A fitted model's guesses for real and hypothetical materials:

When Be17Zr2 in R-3m is calculated with ML-DFT-r2SCAN, the plasma energy is 4.1 eV.

When Co7Ni12Pt13 in R32 is calculated with ML-DFT-r2SCAN, the plasma energy is 4.5 eV.

When Tm2Te5 in Cmcm is calculated with ML-DFT-r2SCAN, the plasma energy is 5.8 eV.

When MoNi6Ba in P4/mmm is calculated with ML-DFT-r2SCAN, the plasma energy is 2.5 eV.

We ran ML-DFT-r2SCAN on CaLa12Y3 in P4/mmm and found that its plasma energy is 2.4 eV.

We ran ML-DFT-r2SCAN on Mg3Ni3Zn2 in Immm and found that its plasma energy is 5.3 eV.

When FePt3Zr2 in P63/mmc is calculated with ML-DFT-r2SCAN, the plasma energy is 2.5 eV.

When Er2RhSi3 in Fmmm is calculated with ML-DFT-r2SCAN, the plasma energy is 2.6 eV.

We ran ML-DFT-r2SCAN on CaGa21P3Rh8Sr7 in R3m and found that its plasma energy is 2.5 eV.

When Mg5Pb2Zn in Immm is calculated with ML-DFT-r2SCAN, the plasma energy is 5.3 eV.

We ran ML-DFT-r2SCAN on La4NZr2 in C2/m and found that its plasma energy is 2.5 eV.

When CoGaIrMg in P-31m is calculated with ML-DFT-r2SCAN, the plasma energy is 4.1 eV.